Estimates, from a fitted model

Columns: ML-estimated heat conductivity [W/(m K)]; ML-estimated formation energy [eV per atom]; ML-estimated shear modulus [GPa]
CsBa2I5: 0.56, -2.0, 8.2
Rb3Lu3W8O30: 2.5, -2.6, 39.2
Yb2.91Ba0.09Fe5O12: 4.8, -2.5, 67
ZnAlO2: 12, -2.6, 73
Ti9Ni2P4: 9, -1.0, 93
Sb3O4Br: 1.5, -1.4, 18.3
AgBiO2: 1.8, -0.8, 19.8
Pd0.56Hf0.44S2: 13, -0.9, 22.7
Nb2NiTe6: 4.1, -0.43, 20.9
La2RuPt2: 6.8, -0.8, 29.9
SrFe4Ga12: 7.7, -0.24, 57
YNO3: 2.6, -2.0, 30.7
CrAs2 (chromium diarsenide) (Pnnm): 6.6, -0.22, 82
BaGeSe3: 0.71, -1.2, 14.1
KZnBi: 2.1, -0.36, 14.9
CsBiTe2: 0.57, -0.63, 14.4
ZnBiCl2I3: 0.43, -0.76, 7.2
Rb3Lu2Cl9: 1.1, -2.5, 9.9
Ca1.004Mg0.982Fe0.011Mn0.003C1.98Zr0.02O6: 5.6, -2.4, 46.8
K3HfIn3Ge9O26: 2.8, -2.1, 37.1
Nd2Ge2O7 (neodymium pyrogermanate): 2.2, -2.9, 56
Tb2Yb2Sm2Si6O21: 3.5, -3.5, 64
Bi12I3Se13Br4Cl9: 0.52, -0.58, 12.2
Ba0.36Sr0.64F2: 3.3, -4.2, 30.1